Estimates, from a fitted model

Columns: ML-estimated Debye temperature [K]; ML-estimated bulk modulus [GPa]; ML-estimated atomic volume [Å³]
CePd2Se2: 212, 89, 20.7
KCoTa3O9: 412, 149, 12.55
Ta0.8Nb0.2: 253, 191, 18.03
SrSi3As: 366, 64, 22.0
ZnTeSe: 229, 54, 24.4
YCoSi: 408, 97, 17.05
Fe2.77Ti0.15Ge1.02Te2: 229, 46.3, 18.61
Yb2Ge1.96Se0.04O7: 451, 152, 12.38
CeMn6: 331, 86, 15.21
Nb4Sb2Ge: 316, 127, 19.24
Y15B14C19: 517, 112, 12.57
In2Y5Ni2Te2: 259, 66, 24.7
Sc4N: 452, 86, 19.37
YbAl8Mg4: 420, 64, 19.54
Al8Co17Zr17Cu8Fe17Ru33: 341, 188, 14.21
RuC4S4: 201, 12.0, 21.9
CaAuIn4: 193, 57, 24.0
Cu6Cd3Sn3Se4O8: 256, 85, 16.44
NdP2: 345, 76, 21.5
NbNi2Pt: 347, 226, 13.30
PrW6S8: 281, 105, 18.42
K5CuP2: 227, 21.2, 30.9
LaIn3Ni (I4mm, no. 107): 231, 72, 22.9
EuPt2Si9: 382, 123, 17.16
InCu2N: 259, 108, 13.40
HN0.0748C0.8602: 278, 9.1, 9.28
CaAl9Ni2: 463, 87, 17.07
Cu6ScTi2: 375, 126, 13.88
LaCu0.97Os1.96Ru0.04: 194, 148, 18.17
Zr4Al2O: 374, 139, 17.64
SbRhW: 261, 186, 17.63
P63/mmc KBeP: 457, 42.7, 21.1